{"compound": "BaAu2Se2", "space_group": "Fmmm", "system": "(010) surface", "method": "ML-r²SCAN+rVV10", "surface energy [J/m²]": 0.49}
{"compound": "orthorhombic La4InSi", "space_group": "Pnma", "system": "(015) surface", "method": "ML-DFT (r2SCAN)", "work function [eV]": 2.93}